Estimates for ideal, clean interfaces

Calculations on P63/mcm Zr5Al3C(10-10) on Fm-3m Na2Se(110) with ML-r²SCAN+rVV10 (remark: this method failed a lab check: work of separation) yield a work of separation of 1.05 J/m2.
With ML-r²SCAN+rVV10, we obtain for Pnma CaTiO3 (100) covered by Cmcm FeAl6 (100) (remark: this method failed a lab check: work of separation) a work of separation of 1.53 J/m2.
With ML-r²SCAN+rVV10, we obtain for Fm-3m NaI (110) covered by P63/mmc Co (10-11) (remark: this method failed a lab check: work of separation) a work of separation of 0.76 J/m2.
With ML-r²SCAN+rVV10, we obtain for the interface between Ni (001) and MgB2 (10−11) (remark: this method has passed no lab check, and failed one on pairs that react) a work of separation of 4.25 J/m2.
With ML-r²SCAN+rVV10, we obtain for the interface between CuZn (110) and rutile-structured SiO2 (100) (remark: this method failed a lab check: a work of adhesion's change between two substrates) a work of separation of 0.28 J/m2.
With ML-r²SCAN+rVV10, we obtain for Pmmn TaNi3(010) on Cmcm ScGe(111) a work of separation of 3.5 J/m2.
Calculations on F-43m InP (111)B covered by Fm-3m Li2Se (111) with ML-r²SCAN+rVV10 yield a work of separation of 0.7 J/m2.
Calculations on the interface between TiAl (101) and zinc blende-structured SiC (110) with ML-r²SCAN+rVV10 (remark: this method failed its lab check) yield a work of separation of 3.46 J/m2.
Calculations on the interface between Pt (111) and NaCl (001) with ML-r²SCAN+rVV10 (remark: this method failed a lab check: a work of adhesion's change between two substrates) yield a work of separation of 0.54 J/m2.
With ML-r²SCAN+rVV10, we obtain for P63/mmc WB2 (0001) covered by Fd-3m LuRh2 (111) a work of separation of 5.62 J/m2.
With ML-r²SCAN+rVV10, we obtain for P63mc AlN (10-10) covered by Pm-3m ZrRu (110) (remark: this method failed a lab check: work of separation) a work of separation of 2.59 J/m2.
Calculations on Fm-3m LaMg3 (110) covered by Fm-3m ThN (100) with ML-r²SCAN+rVV10 yield a work of separation of 1.46 J/m2.